# Properties predicted by machine learning for possibly hypothetical materials (not calculations)

* amorphous P0.73Zr0.15B0.12O2.305: ML-r²SCAN with HSE06's shift (remark: a learned potential made the glass; this method failed a lab check) predicted Tauc bandgap Eg 6.0 eV
* iron tin palladium selenide (Fe2Sn21Pd16Se8) [Cmcm, no. 63]: ML-r2SCAN plasma energy 2.3 eV